{"formula": "Fe6NiRu2O14", "sg": "C2/c", "xc": "ML-r2SCAN+U", "largest sphere-integrated spin magnetic moment [Bohr magnetons]": 3.87}
{"formula": "PbMnSi", "sg": "#189", "xc": "ML-DFT-r2SCAN", "largest sphere-integrated spin magnetic moment [Bohr magnetons]": 3.48}
{"formula": "HfIr3H", "sg": "#99", "xc": "ML-DFT-r2SCAN", "largest sphere-integrated spin magnetic moment [Bohr magnetons]": 0.22}
{"formula": "Sc2MnZn6", "sg": "P-3m1", "xc": "ML-DFT-r2SCAN", "largest sphere-integrated spin magnetic moment [Bohr magnetons]": 3.60}
{"formula": "Sr9Ca6Ta3Al2Fe10O45", "sg": "#5", "xc": "ML-r2SCAN+U", "largest sphere-integrated spin magnetic moment [Bohr magnetons]": 3.59}
{"formula": "CaRhIrO6", "sg": "P-31c", "xc": "ML-DFT-r2SCAN", "largest sphere-integrated spin magnetic moment [Bohr magnetons]": 0.77}
{"formula": "CeNiGe2", "sg": "Cmcm", "xc": "ML-DFT-r2SCAN", "largest sphere-integrated spin magnetic moment [Bohr magnetons]": 0.82}
{"formula": "Sr2ZnIrO6", "sg": "I4/m", "xc": "ML-DFT-r2SCAN", "largest sphere-integrated spin magnetic moment [Bohr magnetons]": 1.16}
{"formula": "Y2Cu2Cd", "sg": "#12", "xc": "ML-DFT-r2SCAN", "largest sphere-integrated spin magnetic moment [Bohr magnetons]": 0.11}
{"formula": "HfCo5Ga4", "sg": "#123", "xc": "ML-DFT-r2SCAN", "largest sphere-integrated spin magnetic moment [Bohr magnetons]": 1.11}
{"formula": "NiMnP4", "sg": "P2/m", "xc": "ML-DFT-r2SCAN", "largest sphere-integrated spin magnetic moment [Bohr magnetons]": 0.90}
{"formula": "LaCoSi", "sg": "P-62m", "xc": "ML-DFT-r2SCAN", "largest sphere-integrated spin magnetic moment [Bohr magnetons]": 1.12}